Estimated by a model fitted to DFT

3C-SiC (F-43m), Ag on Si's site next to B on C's site
functional: ML-predicted HSE06
binding energy when E_F lies at mid-gap: 1.13 eV

ZnO (P63mc), vanadium migration by the interstitial mechanism, wurtzite, charge +4
functional: estimated r2SCAN
migration barrier: 1.34 eV

monoclinic HfO2, nearest-neighbour configuration of the Cr interstitial and a single O vacancy
functional: ML-predicted HSE06
remark: shallow levels aren't counted
+2/+1 charge-state transition energy above the VBM: 3.43 eV

β-Ga2O3, Fe_Ga substitutional defect next to the Na_Ga substitutional defect
functional: ML-estimated HSE06
remark: shallow levels aren't counted
transition level for -1/-2 relative to the VBM: 1.76 eV

α-Al2O3, complex of substitutional rhenium on the aluminum sublattice and a potassium atom at an interstitial site
functional: surrogate HSE06
remark: shallow levels aren't counted
transition level above valence band (+1/0): 5.88 eV